## triclinic As₉H₁₁BrFNPd (P1̄)
ML-r²SCAN+rVV10 results
valence-band separation E_v1 − E_v2: 0.243 eV

## amorphous Ga29Ge30Te41
ML-r²SCAN+rVV10 results
remark: a learned potential made the glass
average atomic coordination: 3.4

## orthorhombic intermetallic Zr₂Au₉La (C222)
ML-r²SCAN results
g(E_F): 0.451 per eV per atom

## monoclinic potassium cerium selenide K₂CeSe₃ (C2/m)
ML-HSE results
birefringence: 0.423

## a-Fe₆₈B₂₀Co₁₂
ML-r²SCAN results
remark: a learned potential made the glass
average distance between bonded atoms: 2.465 Å

## trigonal intermetallic Zr₃RuMn₂ (P3̄m1)
ML-r²SCAN results
light transmittance τ_v of a 10 nm layer: 25.3 %

## tetragonal platinum beryllium germanide Pt₄Be₈Ge (I4/m)
ML-r²SCAN results
cohesive energy E_c: 4.89 eV/atom

## monoclinic GaV₂Ba₃Sb₃H₆O₇ (C2/c)
ML-r²SCAN+SOC results
r2SCAN E_g w/ SOC: 0.56 eV

## orthorhombic holmium scandium sulfide HoScS₃ (Pnma), T = 300 K
ML-r²SCAN results
frequency at 90% cumulative lattice thermal conductivity: 223 cm^-1

## triclinic lanthanum chromium manganese sulfide La₆CrMn₂S₁₄ (P1)
ML-r²SCAN results
ZPE: 34.2 meV per atom

## tetragonal PdNb₈Si₂Sb₄ (I4̄2m), neutral Si monovacancy (V_Si)
ML-r²SCAN results
change in total cell magnetization due to one vacancy: 0.003 μB

## LaAsSe4 (P21/m)
ML-r²SCAN+rVV10 results
density of states effective mass for electrons: 0.76 m₀